Estimates, from a fitted model

# ML-estimated melting point [K]; ML-estimated volume modulus [GPa]; ML-estimated highest phonon frequency [THz]; ML-estimated thermal conductivity λ [W/(m K)]
cupric iodide is 649 17.6 5.50 1.48
Tb2Mg3P2S11 is 1275 51 16.6 1.38
MgRh2 is 1647 158 8.80 23.7
monoclinic strontium lutetium oxide (P21/m, no. 11) is 2474 128 19.0 2.78
Cd2Sn is 522 45.9 3.28 37.8
Sc3Ag3Pb2O8 is 1537 112 18.0 2.28
Zr2B3 is 3032 213 22.2 70
lead(IV) bromide is 394 11.3 6.75 0.55
Rb3Ba4EuCo2Cl18 is 887 22.8 8.91 0.78
chlorine monoxide is 157 6.7 27.2 2.28
Na2Mo2Se2S3 is 1210 53 12.6 3.01
Si4Ge2.5Pd0.15 is 1169 85 13.8 18.6
Ca3As14 is 916 36.1 8.27 1.72
Ca2TaRhO6 is 2368 176 24.5 3.39
Cu15Ge4 is 1050 130 7.29 54
Rb3SnCl5 is 731 13.6 6.30 0.52
Ag5Te3 is 1059 55 4.90 0.61
Mg3Ge is 1009 48.9 8.45 27.3
BaSe0.47S0.53 is 2117 43.6 5.25 3.73
Ca3TiCl10 is 748 18.8 11.2 0.92
SOF2 is 164 6.2 35.9 1.44
Rb4Pd3Cl10 is 683 14.3 10.3 0.96
Mn2SeBr2 is 1138 26.4 7.19 1.86
Cu2.01Zn1.03Sn0.98Se3.85S0.15 is 1110 62 8.28 2.97
ZnCuSb is 942 74 5.02 35.8
Nd(HSe)3 is 743 27.2 64.4 1.33
orthorhombic CsLuZnTe3 (Cmcm, no. 63) is 1403 21.2 5.53 0.81
Ba2Mg(FeO2)6 is 1713 97 24.4 3.87
MnCa2F6 is 1326 80 13.6 2.75
Ce0.9Sm0.1O1.925 is 2701 197 15.7 7.8
Nb2Zn is 1738 161 7.64 19.4
Fm-3m K3DyCl6 is 1023 16.8 8.17 1.22